formula & symmetry & theory & surface energy per unit area [J m⁻²] \\
\hline
AgAl$_{2}$F$_{7}$(010) slab & Imma & ML-DFT (r2SCAN) & 0.67 \\